Surrogate-model predictions

A complex of a B vacancy and B-site Ca in hexagonal BN was studied in ML-HSE06, where its binding energy Eb (positive if bound) for (Ca_{B}–V_{B}) (q = -3) from Ca_{B} (q = -1) + V_{B} (q = -2) equals 1 eV. Within ML-predicted HSE06, a complex of Zr-site W and Zr-site Al in baddeleyite (ZrO2) is found to have a binding energy Eb (positive if bound) for Fermi energy at the conduction band edge of -0.07 eV. A complex of a Hf vacancy and Hf-site W in HfO2 [#29] was studied in ML-predicted HSE06, where its binding energy Eb (positive if bound) for (W_{Hf}–V_{Hf}) (q = -2) from W_{Hf} (q = +2) + V_{Hf} (q = -4) equals 2.05 eV. Al on Sc's site next to Hf on Sc's site in cubic Sc2O3 [Ia-3] was studied in ML-HSE06, where its binding energy Eb (positive if bound) for (Al_{Sc}–Hf_{Sc}) (q = -2) from Al_{Sc} (q = -1) + Hf_{Sc} (q = -1) equals 0.13 eV. A complex of Zn-site P and Zn-site Hf in zinc-blende ZnSe [#216] was studied in estimated HSE06, where its binding energy Eb (positive if bound) for (Hf_{Zn}–P_{Zn}) (q = +1) from Hf_{Zn} (q = +2) + P_{Zn} (q = -1) equals 1.15 eV. Within estimated HSE06, Ag on Al's site next to La on Al's site in wurtzite AlN [P63mc] is found to have a binding energy Eb (positive if bound) for Fermi energy at the conduction band edge of 0.17 eV. N on C's site next to interstitial F in 3C-SiC [F-43m] was studied in ML-HSE06, where its binding energy Eb (positive if bound) for Fermi energy at mid-gap equals 0.84 eV. A complex of an interstitial N atom and O-site S in argutite (GeO2) was studied in ML-predicted HSE06, where its binding energy Eb (positive if bound) for (S_{O}–N_{i}) (q = -1) from S_{O} (q = 0) + N_{i} (q = -1) equals 0.09 eV.